D019 Ti<sub>3</sub>Al(10-10)/rhombohedral SrCN<sub>2</sub>(11-20) contact, lattice match 3 | ML-r2SCAN+rVV10 with HSE06 band edges (remark: this method failed a lab check) | electron barrier: 1.15 eV